A fitted model's guesses for real and hypothetical materials (not first-principles results).

Within ML-r2SCAN meta-GGA, the (001) surface of CsPd2P4 (I-42m) is found to have a vacuum work function of 2.02 eV.
Within ML-r2SCAN meta-GGA, orthorhombic strontium iridium antimonide Sr2Ir3Sb4 (Fmmm, no. 69) is found to have a modulus of rigidity of 28.6 GPa.